# Learned estimates of DFT results for possibly hypothetical materials

SrS2(001) [I4/mcm]/KO(111) [Cmce] stack by ML-r2SCAN+rVV10 (remark: this method failed a lab check) → W_sep 0.33 J m⁻²
Sr3Tc on amorphous Al2O3 by ML-r²SCAN (remark: a learned potential made the glass) → work per unit area to separate the interface without relaxation 2.44 J m⁻²
non-crystalline Si0.49Ge0.42Al0.09O1.955 by ML-r2SCAN+rVV10 (remark: a learned potential made the glass) → tensile modulus 57 GPa
Ag3 Co4 Cr8 O32 Pt1 (P4mm, #99) by ML-r2SCAN+U → Drude plasma frequency 0.69 eV
SrCd2 intermetallic (P-3m1, #164) by ML-HSE06 → predicted band gap E_g 0.00 eV
Pt3Re–amorphous HfO2 interface by ML-r²SCAN (remark: a learned potential made the glass; this method failed a lab check) → metal gate effective work function 4.85 eV
VNi2 contact to ZnO(0001) by ML-r2SCAN with HSE06 band edges (remark: this method failed a lab check) → n-type Schottky barrier -0.75 eV
titanium germanide (TiGe2) (P4332, #212), (100) facet by ML-r²SCAN → WF 4.26 eV
MgSr3Se4 (C2) by ML-HSEsol → high-frequency relative permittivity 4.87
C14H16N2S (P-1, #2) by ML-r²SCAN → high-frequency relative permittivity 3.04
AuZn(111) [Pm-3m]/ZnSnF6(01-12) [R-3] stack by ML-r2SCAN+rVV10 with HSE06 band edges (remark: this method failed a lab check) → n-type Schottky barrier 0.12 eV
Hf5AgPt3 intermetallic (P63/mcm, #193) by ML-r2SCAN+rVV10 → B_0 167 GPa